Approximate values from a learned model for known or invented materials:

lanthanum tin oxide (La₂SnO₅) [Pnma], antisite tin on the lanthanum sublattice (Sn_La), under the most favorable growth conditions for the defect
functional: ML-r²SCAN with HSE06 band edges
remark: further charges may be stable
defect formation energy E^f for a mid-gap Fermi level: 0.99 eV

M-type TbTaO₄, titanium substitutional on tantalum (Ti_Ta), under the most favorable growth conditions for the defect
functional: ML-r²SCAN with HSE06 band edges
remark: further charges may be stable
defect formation energy E^f for a mid-gap Fermi level: -0.26 eV

silver beryllium tin selenide (Ag₂BeSnSe₄) [I-4], lithium substitutional on beryllium (Li_Be), under the most favorable growth conditions for the defect
functional: ML-r²SCAN+rVV10 with HSE06 band edges
remark: further charges may be stable
defect formation energy E^f for a mid-gap Fermi level: 0.26 eV

calcium titanium oxide (Ca₂TiO₄) [Imma], hydrogen interstitial defect (Hᵢ)
functional: an ML model of the study of a defect (r²SCAN, against HSE06's band edges, with one trapped carrier's self-interaction removed)
remark: further charges may be stable
formation energy of the defect with the Fermi level at mid-gap, under growth conditions that favour it: 0.11 eV

rubidium potassium copper antimonide (Rb₃K₂CuSb₂) [R-3m], magnesium substitutional on antimony (Mg_Sb), under the most favorable growth conditions for the defect
functional: ML-r²SCAN with HSE06 band edges
remark: further charges may be stable
defect formation energy E^f for a mid-gap Fermi level: 2.04 eV

yttrium fluoride (YF₃) [P6₃/m], lanthanum substitutional on yttrium (La_Y), under the most favorable growth conditions for the defect
functional: ML-r²SCAN with HSE06 band edges
remark: further charges may be stable
defect formation energy E^f for a mid-gap Fermi level: 0.34 eV

erbium zirconium sulfide (Er₂ZrS₅) [Pnma], germanium substitutional on zirconium (Ge_Zr), under the most favorable growth conditions for the defect
functional: ML-r²SCAN with HSE06 band edges
remark: further charges may be stable
defect formation energy E^f for a mid-gap Fermi level: 0.84 eV

Sc2Si2O7 [Fd-3m], interstitial H
functional: an ML model of the study of a defect (r²SCAN, against HSE06's band edges)
remark: further charges may be stable
formation energy of the defect with the Fermi level at mid-gap, under growth conditions that favour it: 1.81 eV

gallium telluride (Ga₂Te₅) [Cmc2₁], fluorine substitutional on tellurium (F_Te), under the most favorable growth conditions for the defect
functional: ML-r²SCAN+rVV10 with HSE06 band edges
remark: further charges may be stable
defect formation energy E^f for a mid-gap Fermi level: 1.19 eV

ordered Hg₀.₂₅Zn₀.₇₅Se [Pmn2₁], fluorine substitutional on selenium (F_Se)
functional: an ML model of the study of a defect (r²SCAN+rVV10, against HSE06's band edges)
remark: further charges may be stable
formation energy of the defect with the Fermi level at mid-gap, under growth conditions that favour it: 1.15 eV

Li4Ta3NbO12 [R3], W on Ta's site
functional: an ML model of the study of a defect (r²SCAN, against HSE06's band edges, with one trapped carrier's self-interaction removed)
remark: further charges may be stable
formation energy of the defect with the Fermi level at mid-gap, under growth conditions that favour it: -0.92 eV

B1 Cu1 S1 Se1 [Cc], nickel substitutional on copper (Ni_Cu), under the most favorable growth conditions for the defect
functional: ML-r²SCAN with HSE06 band edges
remark: further charges may be stable
defect formation energy E^f for a mid-gap Fermi level: 0.69 eV